Within ML-r²SCAN+rVV10 with HSE06 band edges, 1L-MoSe2/Ni (100) (remark: this method failed a lab check) is found to have a Schottky barrier Φ_n of 0.83 eV.

Within ML-r²SCAN, CaTh2B2Ru2C3 (space group Imma, orthorhombic) is found to have a ħω_p of 3.23 eV.

Within ML-r²SCAN, CaThTi3O9 (space group R-3) is found to have a r2SCAN-calculated ε_inf of 5.13.

NbVMoAl (space group F-43m, cubic) was studied in ML-r²SCAN, where its shear modulus μ equals 60 GPa.

Within ML-r²SCAN+rVV10, amorphous Al71Sr17B12 oxynitride with 23% N (remark: a learned potential made the glass) is found to have a formation energy E_f of -2.70 eV per atom.

Within ML-r²SCAN, Au4In2BiSb (space group I4/mmm) is found to have a ΔH_f of -0.06 eV per atom.

Within ML-r²SCAN+rVV10, Pb(111) on CaSnO3(001) (orthorhombic perovskite structure) (remark: this method failed a lab check) is found to have a work of separation of 0.73 J m⁻².

Sr4Bi4Se6S3O (space group P-1, triclinic) was studied in ML-r²SCAN+rVV10, where its hole effective mass equals 0.69 mₑ.

amorphous Co58Fe20Al13Si9 was studied in ML-r²SCAN (remark: a learned potential made the glass), where its formation energy E_f equals -0.10 eV per atom.

a NiAl (110) coating on NbN (110) was studied in ML-r²SCAN+rVV10 (remark: this method failed a lab check), where its work of separation equals 2.98 J m⁻².

amorphous As30Si17Ga7Se46 was studied in ML-r²SCAN+D3 (remark: a learned potential made the glass), where its predicted bandgap without tail states equals 1.78 eV.

Ba4Ca2Lu3Bi3O18 (space group Cm, monoclinic) was studied in ML-r²SCAN, where its electronic dielectric constant equals 4.45.